ML-r²SCAN+rVV10 predicts that C$_{14}$H$_{14}$ClN$_{3}$O (#2) has a bulk modulus K of 13.2 GPa.
ML-r²SCAN+rVV10 with HSE06 band edges predicts that α-In$_{2}$Se$_{3}$ monolayer (tetrahedral In down) in contact with Sb(01-12) (remark: this method failed a lab check) has a Schottky barrier height for electrons of 0.35 eV.
ML-r²SCAN+rVV10 predicts that MoSe$_{2}$(0001) on CdSiAs$_{2}$(110) (remark: this method failed a lab check) has a work of separation (WoS) of 0.27 J/m2.
ML-r²SCAN+rVV10 gives Cs$_{2}$SnBr$_{5}$F (#107) (calculated at 300 K) a lattice contribution to thermal conductivity in the isotopically pure limit of 0.44 W/m-K.